These notes report only estimates from a machine-learned model of what the named methods would give, not calculations or measurements. Some random noise has been added.

With the ML-predicted hybrid DFT (HSE06) functional, the pairing energy (neutral defects, positive = bound) for the Se_O–Znᵢ complex in anatase TiO₂ works out to about 0.10 eV.
Note on the complex formed by silicon-site phosphorus and a molybdenum interstitial in O$_{4}$SiZr (I4$_{1}$/amd): binding energy for neutral pair from neutral constituents (isolated defects minus complex) with ML-predicted hybrid DFT (HSE06) is about 0.7 eV.
We consider a complex of nickel substituting for indium and a tantalum interstitial (Ni(In)–Ta(i)) in cubic In2O3, for which the ML-predicted hybrid DFT (HSE06) binding energy (neutral defects, isolated defects minus complex) is about 3.7 eV.
Within ML-predicted hybrid DFT (HSE06), the pairing energy (neutral pair from neutral constituents, energy cost of separating the pair) for an interstitial B atom adjacent to an interstitial Pt atom in 2H-MoS<sub>2</sub> comes to 1.29 eV.
With ML-predicted hybrid DFT (HSE06), the binding energy (positive if they attract) (between neutral defects) for the Na interstitial complexed with the H interstitial in zinc-blende ZnS is 1.2 eV.
For Si(O)–Coᵢ in rhombohedral lanthanum aluminum oxide, we find the ML-predicted hybrid DFT (HSE06) binding energy of the complex (positive = bound) for neutral defects to be 3.79 eV.
